Crystal & Symmetry & Case & Theory & Remark & Result \\
\hline
Ti₂Ga₃/GaP(001) stack & - & - & ML-r2SCAN with HSE06 band edges & this method failed a lab check & electron barrier 1.1 eV \\
Ba₃Zr₃Al₄Zn₂Ni₅ & P2₁3 & - & ML-r²SCAN & - & shear modulus 32 GPa \\
SnGe3O8 & Immm & Ga on Ge's site & ML-r2SCAN with HSE06 band edges & further charges may be stable & transition level above valence band (0/-1) 0.8 eV \\
In₂CF₂ & R-3m & (01-18) surface plane, from the bulk band edges & ML-HSE06 & - & ionization potential 5.7 eV \\
YNb₃(TaO₄)₆ & R3 & - & ML-r²SCAN & - & electronic permittivity 4.9 \\
Ag₅In₆ & C2/m & - & ML-r²SCAN & - & plasma frequency 6.2 eV \\
AlP(100) covered by SrNbO₃(101) & - & - & ML-r2SCAN+rVV10 & this method failed a lab check & work of separation 2.1 J/m² \\
SnTa₄O₁₂ & C2 & single Sn ↔ Ta site swap, charge: 0 & ML-r²SCAN & - & energy to exchange two nearby atoms 0.9 eV \\
HfH₂/N-terminated diamond(001) stack & - & - & ML-r2SCAN with HSE06 band edges & this method failed a lab check & electron barrier 3.5 eV \\
amorphous As24Sb33Se43 & - & - & ML-r2SCAN+rVV10 & a learned potential made the glass & formation energy -0.1 eV/atom \\
Ag₂Ru₂O₇ & Fd-3m & (211) surface plane & ML-r²SCAN & - & work function 6.0 eV \\
Hf₄Zr₂CuRh & Pba2 & - & ML-r²SCAN & - & predicted band gap 0.0 eV \\
Ba₂Mn₃C₁₅ & I4/mmm & - & ML-r2SCAN+rVV10 & - & bulk modulus 93 GPa \\
Cs₂ZrCl₆(100) covered by HfO₂(010) (Pbca) & - & - & ML-r2SCAN+rVV10 & this method failed a lab check & work of separation 0.4 J/m² \\
YPb₃/CdZnTe₂(110) stack & - & - & ML-r2SCAN with HSE06 band edges & this method failed a lab check & electron barrier 0.4 eV \\
HgCdTe₂(100) [zincblende (110)] on an InSe(0001) (P-6m2) substrate & - & - & ML-r2SCAN+rVV10 with HSE06 band edges & - & valence offset (film less substrate) 0.5 eV \\
a-La₀.₅₆Ti₀.₃₂Al₀.₁₂O₁.₆₆ & - & - & ML-r2SCAN with HSE06's shift & a learned potential made the glass; this method failed a lab check & predicted Tauc gap 4.7 eV \\
Mg₄Ag₃Au & R-3m & - & ML-r²SCAN & - & plasma frequency 8.1 eV \\
Rh2V3O8 & P213 & - & ML-HSE06 & - & predicted band gap 1.7 eV \\
CuAl₂/N-terminated diamond(110) stack & - & - & ML-r2SCAN with HSE06 band edges & this method failed a lab check & electron barrier 2.5 eV \\
1L SnS/Mo(110) interface & - & - & ML-r2SCAN+rVV10 & - & unrelaxed work of separation 3.9 J/m² \\
YRu2Cu2 & P4/mbm & - & ML-r²SCAN & - & plasma frequency 3.3 eV \\
As₂Te₂Se & C2/m & F dopant on a Se site & ML-HSE06 & further charges may be stable & transition level above valence band (+1/0) 0.8 eV \\
Zn₄Co₃Cu₂Te₃O₁₈ & Ibca & - & ML-r2SCAN+U, with HSE06's ε∞ & - & static dielectric constant 11 \\